Approximate values from a learned model for known or invented materials (not first-principles results)

## La3Bi5Pt11Pb3 (I4mm)
ML-DFT (r2SCAN) results
predicted band-gap energy: 0.00 eV

## CdZnTe2 (110) covered by V3Pd
ML-r²SCAN with HSE06 band edges results
remark: this method failed a lab check
Schottky barrier to the conduction band: 0.45 eV

## KAmW2O8 (C2/c), (101) surface plane
ML-DFT (r2SCAN) results
surface energy γ: 0.61 J m-2

## LaY7V8O32 (C2)
ML-TASK results
predicted band-gap energy: 3.64 eV

## amorphous Ga13S87 (at.%)
ML-hybrid DFT (HSE06) results
remark: a learned potential made the glass
predicted Eg (without band tails): 2.50 eV

## Re (10-10) contact to 1L-BiOI
ML-r²SCAN+rVV10 results
energy per unit area to separate the interface into unrelaxed slabs: 0.81 J m-2

## RhTe2 contact to 1L-GaS
ML-r²SCAN+rVV10 results
energy per unit area to separate the interface into unrelaxed slabs: 0.24 J m-2

## NiGa2O4 (Cm)
ML-r²SCAN+U+rVV10 results
effective mass of electrons: 0.29 m_e

## Cs12KAl4 (I4/mmm), neutral K vacancy defect, K-rich chemical potentials
ML-DFT (r2SCAN) results
defect formation enthalpy ΔHf: 0.55 eV

## Y2TaIr4Sn3 (R3)
ML-DFT (r2SCAN) results
B0: 153 GPa

## ScNb11Pd4Ru2 (I23)
ML-r²SCAN+rVV10 results
shear elastic modulus: 69 GPa

## Si1−xGex (x = 0.5625)–ZnS1−xSex (x = 0.375) heterointerface, strained to Ge (110)
ML-HSE06+SOC results
remark: this method failed a lab check
conduction-band edge of the second layer above that of the first layer: 0.03 eV